Estimated by a model fitted to DFT

The In_Hf-Si_O complex in m-HfO2 was studied in ML-predicted HSE06 (remark: shallow levels aren't counted), where its transition level above valence band (+3/+1) equals 2.93 eV.